Estimates, from a fitted model

# ML-estimated melting point [K]; ML-estimated thermal conductivity [W m⁻¹ K⁻¹]; ML-estimated compression modulus [gigapascals]; ML-estimated highest Γ-point phonon frequency [cm⁻¹]; ML-estimated coefficient of linear thermal expansion [ppm/K]
CsCaI3 = 925 0.57 13.1 177 36.2
Cs0.8K0.2Br3.1 = 548 0.33 8.1 244 48.7
HfW7 = 3246 79 277 245 5.0
Fe0.8Cu0.2 = 1412 52 132 296 11.7
Zn3WO6 = 1595 2.6 149 840 10.2
Pt2V2O7 = 1172 7.1 69 876 7.2
Te1.72V1.13Se0.28 = 1261 1.3 42.6 277 15.2
Rb2SCl6 = 759 0.8 16.0 384 40.2
Sn3Pd2 = 1028 29 99 182 15.0
Eu2Co2O5 = 1795 4.6 143 582 10.5
Ba0.38Sr0.62F2 = 1563 3.4 62 315 20.2
Tb26Pb9S8 = 1905 4.5 71 269 12.7
Cs6Ta2.6Nb1.4S25 = 942 0.72 16.1 538 25.9
Pr3AlCd4Pt = 1288 10 69 233 14.3
AgBi(AsS3)2 = 825 0.69 32.7 391 14.8
ErBiO3 = 1686 1.5 89 615 10.0